Approximate values: calculated results with some random noise added.

When a Σ11(332) grain boundary in Cu with S in hole 1 and C in hole 3 and its roomy atom taken out and S for its tight atom is treated with approximate DFT (r2SCAN), the mean segregation energy ΔE_seg per point defect is about -0.4 eV.
The approximate r²SCAN+rVV10 result for the work of adhesion W_adh for rigid separation of monolayer ZrSe2 on Cu(100) is about 1.01 J m-2.
The short answer is that the approximate DFT (r2SCAN) (5+/0) thermodynamic transition level above the valence band edge for Mg on Ga's site next to P on N's site in wurtzite GaN (P63mc) (remark: Mg_Ga–P_N(+5) may not be converged; Mg_Ga–P_N can rearrange into a lower defect) is 0.3 eV.
The (+/0) thermodynamic transition level above the valence band edge for an Ag–Al defect pair (Ag_Zn–Al_Zn) in zincblende zinc sulfide, according to approximate hybrid DFT (HSE06), is 0.16 eV.
The conduction band offset ΔE_c (positive if lower in BaSrTi₂O₆) obtained with approximate r²SCAN+rVV10 with HSE06 band edges for I-42m Cu2WS4(001) on I4mm BaSrTi2O6(110) [perovskite (100)] is -0.52 eV.
When a F–Li defect pair (F_N–Li_Ga) in GaN (gallium nitride) is treated with approximate DFT (r2SCAN), the binding energy E_b ((F_N-Li_Ga)[+] from F_N[2+] + Li_Ga[-], isolated defects minus complex) is about 2.17 eV.
The value we adopt for the approximate r²SCAN+rVV10 with HSE06 band edges valence band offset ΔE_v (positive if lower in ScOBr) of ScOBr/WS₂ bilayer (remark: this method failed a lab check: barrier for holes) is 2.48 eV.
Q: What is the approximate r²SCAN+rVV10 with HSE06 band edges valence band offset ΔE_v (positive if lower in SnF₄) for the WSe₂(0001)/SnF₄(001) heterojunction? A: about 5.54 eV.
For reference, the approximate hybrid DFT (HSE06) metastable (+/0) thermodynamic transition level below the conduction band edge for an As–F defect pair (As_Ge–F_O) in rutile germanium dioxide (P4₂/mnm) is 1.4 eV.
